According to ML-r2SCAN with HSE06's shift, amorphous Hf77Cu23 oxide (remark: a learned potential made the glass; this method failed a lab check) has an estimated band gap energy by the Tauc method of 4.34 eV.